{"compound": "Mn₃SrO₄", "space_group": "P6̄2c, No. 190", "method": "ML-r2SCAN", "me* along c [mₑ]": 0.4}
{"compound": "CrGaS₃", "space_group": "Cmc2₁, No. 36", "method": "ML-r²SCAN+rVV10", "me* along c [mₑ]": 3}